Task: estimate the ML-r2SCAN result for a (001)-oriented Sr3Ag4In2 surface (C2/m).
Answer: surface energy 0.6 J/m²

Q: What does ML-r2SCAN give for a (11-20)-oriented Ac2ZnGeO6 surface (R-3)?
A: The surface energy is 1.1 J/m².

Task: estimate the ML-r2SCAN+D4 result for a (01-15)-oriented Na3LiAg4Cl8 surface (R-3m).
Answer: surface energy 0.3 J/m²

Task: estimate the ML-r2SCAN result for a (111)-oriented Sr2CeMgS5 surface (Cmc2_1).
Answer: surface energy 0.6 J/m²

Task: estimate the ML-r2SCAN result for the (013) surface of Ta9AlFe5Ni2Au6 (Pmmm).
Answer: surface energy 2.0 J/m²

Q: What does ML-r2SCAN give for a (001)-oriented Rh4Ir5 surface (Immm)?
A: The surface energy is 2.8 J/m².

Task: estimate the ML-r2SCAN result for the (110) surface of Ti4CoRh3 (P4/mmm).
Answer: surface energy 1.9 J/m²

Q: What does ML-r2SCAN give for a (11-2)-oriented YSnBr5 surface (C2/m)?
A: The surface energy is 0.1 J/m².

Q: What does ML-r2SCAN give for a (1-11)-oriented CuGa7Pt8O28 surface (P1)?
A: The surface energy is 1.3 J/m².

Q: What does ML-r2SCAN+rVV10 give for a (110)-oriented Li5Sr2Al5 surface (Pmmm)?
A: The surface energy is 0.8 J/m².

Q: What does ML-r2SCAN give for a (021)-oriented SrAgIn2 surface (Cmcm)?
A: The surface energy is 0.7 J/m².

Task: estimate the ML-r2SCAN result for the (130) surface of CsHo2CuS4 (Cmcm).
Answer: surface energy 0.5 J/m²

Task: estimate the ML-r2SCAN result for a (0001)-oriented ordered K0.5Na0.5F surface (P6_3/mmc).
Answer: surface energy 0.4 J/m²

Task: estimate the ML-r2SCAN+rVV10 result for the (1-10) surface of Cd8Ga7AlP8S8 (P1).
Answer: surface energy 0.7 J/m²

Task: estimate the ML-r2SCAN result for a (001)-oriented LiVP2Se6 surface (C2).
Answer: surface energy 0.1 J/m²

Q: What does ML-r2SCAN give for the (211) surface of Mo3Co3N (Fd-3m)?
A: The surface energy is 2.7 J/m².

Q: What does ML-r2SCAN give for a (110)-oriented Ag2HgSnTe3S surface (Cm)?
A: The surface energy is 0.2 J/m².

Task: estimate the ML-r2SCAN+rVV10 result for the (211) face of copper tungstate (CuWO4) (Amm2).
Answer: surface energy 0.9 J/m²

Q: What does ML-r2SCAN+rVV10 give for the (111) surface of ScCo3C (Pm-3m)?
A: The surface energy is 2.6 J/m².

Task: estimate the ML-r2SCAN+rVV10 result for a (210)-oriented CaY2Se2S2 surface (Pnma).
Answer: surface energy 0.7 J/m²

Task: estimate the ML-r2SCAN result for a (001)-oriented Cu15Au4In surface (P4/mmm).
Answer: surface energy 1.2 J/m²

Q: What does ML-r2SCAN give for a (11-1)-oriented Sr2Nb2TePb surface (P2/c)?
A: The surface energy is 0.7 J/m².

Q: What does ML-r2SCAN give for a (101)-oriented Y3Sn6N11 surface (P4bm)?
A: The surface energy is 1.4 J/m².

Task: estimate the ML-r2SCAN+rVV10 result for a (11-1)-oriented CaLaGaGeO6 surface (P2_1).
Answer: surface energy 1.6 J/m²